# Surrogate-model predictions for possibly hypothetical materials (not simulated directly)

When CuRe2NiO4 (space group No. 38) is calculated with ML-DFT-r2SCAN, the rigidity modulus is 71 GPa. When Cu4MnO6 (space group No. 122) is calculated with ML-r²SCAN+U, the predicted Eg is 0.48 eV. We ran ML-r²SCAN+rVV10 with HSE06 band edges on BaO(100) with a PtIn2(111) overlayer, lattice match 2 (remark: this method failed a lab check) and found that its barrier height ΦBn is 0.94 eV. When a La3Cd gate on a-HfSiO4 is calculated with ML-DFT-r2SCAN (remark: a learned potential made the glass), the unrelaxed work of adhesion is 2.58 J m-2.